Zn2Ag8Sc [C2/m, #12]
functional: ML-r²SCAN
elastic constant (C33): 148 GPa

AsSSe [C2/m, #12]
functional: ML-r²SCAN+rVV10
elastic constant (C33): 38 GPa

FeMnTe3 [P21/m, #11]
functional: ML-r²SCAN
elastic constant (C33): 58 GPa

Ag7TlCa2 [P-4m2, #115]
functional: ML-r²SCAN
elastic constant (C33): 83 GPa

Mo3B2 [P4/mbm]
functional: ML-r²SCAN
elastic constant (C33): 512 GPa

Pa2BaO6 [C2/m, #12]
functional: ML-r²SCAN
elastic constant (C33): 142 GPa

La3Ru3Cl2 [C2/m]
functional: ML-r²SCAN+rVV10
elastic constant (C33): 97 GPa

Y3RhAg2In3 [P-62m]
functional: ML-r²SCAN
elastic constant (C33): 99 GPa

SnGa2CuIn2 [P-6m2, #187]
functional: ML-r²SCAN
elastic constant (C33): 75 GPa

C4H10BClBr2O [P-1, #2]
functional: ML-r²SCAN+rVV10
elastic constant (C33): 17 GPa

Sn2Ir2Hf [Pmmn, #59]
functional: ML-r²SCAN
elastic constant (C33): 253 GPa

In4Zn2La3 [C2/m, #12]
functional: ML-r²SCAN
elastic constant (C33): 100 GPa

Hf2Ni3Si [R-3m]
functional: ML-r²SCAN
elastic constant (C33): 350 GPa

TiV2O6 [Cm]
functional: ML-r²SCAN+U
elastic constant (C33): 272 GPa

TiNb6Rh [Pm]
functional: ML-r²SCAN
elastic constant (C33): 258 GPa

B19H16Ta2O4 [P1]
functional: ML-r²SCAN+rVV10
elastic constant (C33): 48 GPa